Surrogate-model predictions

ML-estimated r2SCAN+rVV10 run on NbAu2(10-10) deposited on TiO2(112) [I4_1/amd] (remark: this method failed a lab check: work of separation) finished: work of interfacial separation = 2.39 J/m2
ML-estimated r2SCAN+rVV10 run on VNi3(112) deposited on BaGeF6(01-12) (remark: this method failed a lab check: work of separation) finished: work of interfacial separation = 0.75 J/m2
ML-estimated r2SCAN+rVV10 run on Sr(111) on BaO-ended BaZrO3(001) (cubic perovskite structure) (remark: this method failed a lab check: a work of adhesion's change between two substrates) finished: work of separation (WoS) = 0.64 J/m2
ML-estimated r2SCAN+rVV10 run on VNi3(001) deposited on Ge(111) (remark: this method failed a lab check: work of separation) finished: work of interfacial separation = 3.16 J/m2